Estimates for ideal, clean interfaces

Q: What does ML-predicted r2SCAN+rVV10 give for R-3m NaScO2(0001) on P21/c La2Si2O7(011)?
A: The work of separation W_sep is 1.83 J m-2.

Q: What does ML-predicted r2SCAN+rVV10 give for a tetragonal iron platinum (001)/hexagonal lanthanum fluoride selenide (10-10) stack (remark: this method failed a lab check: work of separation)?
A: The work of separation W_sep is 0.79 J m-2.